Estimated by a model fitted to DFT

1. polar orthorhombic HfO2, Si_O-N_i complex: estimated HSE06 energy lowering upon pairing, Si_O(+4) + N_i(-1) → Si_O–N_i(+3) 2.96 eV